Machine-learning estimates, not calculations

ML-predicted r2SCAN+rVV10 gives cubic ScPt3(100) deposited on tetragonal copper(I) sulfide (101) (remark: this method failed a lab check: work of separation) an interfacial work of separation of 2.29 J/m2. ML-predicted r2SCAN+rVV10 gives Fm-3m NdSe(100) on P3121 Te(10-10) (remark: this method failed a lab check: work of separation) an interfacial work of separation of 1.11 J/m2. ML-predicted r2SCAN+rVV10 gives P4/mcc TaTe4(100) on Im-3m W(110) an interfacial work of separation of 2.1 J/m2. ML-predicted r2SCAN+rVV10 predicts that face-centered cubic palladium(100) deposited on cubic germanium(111) (remark: this method failed a lab check: work of separation) has an interfacial work of separation of 3.25 J/m2. ML-predicted r2SCAN+rVV10 gives Pm-3m LaB6(111) on P63/mmc NbSe2(0001) an interfacial work of separation of 0.87 J/m2. ML-predicted r2SCAN+rVV10 predicts that FeSi-type PdGa(100) deposited on cubic lanthanum(110) has an interfacial work of separation of 2.63 J/m2. ML-predicted r2SCAN+rVV10 gives monoclinic Co2Al9(001) deposited on orthorhombic silicon diselenide (010) (remark: this method failed a lab check: work of separation) an interfacial work of separation of 0.72 J/m2. ML-predicted r2SCAN+rVV10 predicts that orthorhombic LaRh(010) deposited on tetragonal Ba3TiS5(001) (remark: this method failed a lab check: work of separation) has an interfacial work of separation of 0.77 J/m2. ML-predicted r2SCAN+rVV10 gives trigonal lanthanum oxide (01-11) deposited on cubic strontium fluoride (111) an interfacial work of separation of 0.87 J/m2. ML-predicted r2SCAN+rVV10 predicts that body-centered cubic niobium(110) deposited on orthorhombic iron diselenide (101) (remark: this method failed a lab check: work of separation) has an interfacial work of separation of 3.06 J/m2. ML-predicted r2SCAN+rVV10 predicts that MoSi2-type OsAl2(001) deposited on monoclinic indium tantalate (010) has an interfacial work of separation of 2.34 J/m2. ML-predicted r2SCAN+rVV10 predicts that orthorhombic Gd3NbO7(100) deposited on orthorhombic Y3TaO7(100) has an interfacial work of separation of 2.17 J/m2. ML-predicted r2SCAN+rVV10 predicts that tetragonal Ga2AsP(100) [zincblende (110)] deposited on orthorhombic lanthanum scandate (100) has an interfacial work of separation of 1.43 J/m2. ML-predicted r2SCAN+rVV10 predicts that ζ-Fe2N-type ditungsten carbide (010) deposited on orthorhombic Nb2B3(010) has an interfacial work of separation of 4.79 J/m2. ML-predicted r2SCAN+rVV10 predicts that rhombohedral AgScO2(01-12) deposited on cubic potassium zinc fluoride (100) has an interfacial work of separation of 0.98 J/m2. ML-predicted r2SCAN+rVV10 predicts that trigonal discandium carbide (0001) deposited on face-centered cubic palladium(111) has an interfacial work of separation of 4.78 J/m2. ML-predicted r2SCAN+rVV10 gives the Ti-terminated titanium aluminum carbide 312 (0001)/cerium(001) interface (remark: this method has passed no lab check, and failed one on pairs that react) an interfacial work of separation of 2.82 J/m2. ML-predicted r2SCAN+rVV10 gives monoclinic Hf2Te(001) deposited on cubic zirconium nitride (100) an interfacial work of separation of 1.32 J/m2. ML-predicted r2SCAN+rVV10 predicts that Fm-3m Pt(110) on P41212 SiO2(100) (remark: this method failed a lab check: work of separation) has an interfacial work of separation of 2.38 J/m2. ML-predicted r2SCAN+rVV10 gives cubic gallium nitride (110) deposited on orthorhombic perovskite lanthanum chromite (100) an interfacial work of separation of 2.65 J/m2. ML-predicted r2SCAN+rVV10 predicts that Fm-3m GeTe(100) on F-43m NbRuSb(100) has an interfacial work of separation of 1.96 J/m2. ML-predicted r2SCAN+rVV10 gives hexagonal close-packed lutetium(10-11) deposited on cubic SiC2N4(100) (remark: this method failed a lab check: work of separation) an interfacial work of separation of 2.66 J/m2. ML-predicted r2SCAN+rVV10 gives P-62m Yb3Si5(10-11) on Pm-3m LaSn3(110) an interfacial work of separation of 1.54 J/m2. ML-predicted r2SCAN+rVV10 predicts that cubic Co2MnSi(111) deposited on monoclinic Ni3Sn4(100) has an interfacial work of separation of 3.68 J/m2. ML-predicted r2SCAN+rVV10 predicts that P42/mnm MgF2(100) on R-3m Ba2PCl(10-14) has an interfacial work of separation of 0.68 J/m2. ML-predicted r2SCAN+rVV10 predicts that monoclinic Pt3Si(11-1) deposited on cubic barium stannate (100) (remark: this method failed a lab check: work of separation) has an interfacial work of separation of 2.03 J/m2. ML-predicted r2SCAN+rVV10 predicts that body-centered cubic niobium(110) deposited on tetragonal strontium orthotitanate (001) (remark: this method failed a lab check: work of separation) has an interfacial work of separation of 1.57 J/m2. ML-predicted r2SCAN+rVV10 gives cubic silver oxide (100) deposited on cubic germanium telluride (100) an interfacial work of separation of 1.58 J/m2. ML-predicted r2SCAN+rVV10 predicts that tetragonal tantalum tetratelluride (100) deposited on hexagonal CaAgAs(10-10) (remark: this method failed a lab check: work of separation) has an interfacial work of separation of 0.88 J/m2. ML-predicted r2SCAN+rVV10 predicts that Os(0001) on Ta-ended TaB2(0001) (aluminium diboride structure) (remark: this method has passed no lab check, and failed one on pairs that react) has an interfacial work of separation of 6.15 J/m2. ML-predicted r2SCAN+rVV10 predicts that Pm-3m ThRh3(100) on I4/mmm SnF4(001) (remark: this method failed a lab check: work of separation) has an interfacial work of separation of 1.29 J/m2. ML-predicted r2SCAN+rVV10 gives cubic sodium fluoride (100) deposited on tetragonal tin dioxide (101) an interfacial work of separation of 0.62 J/m2.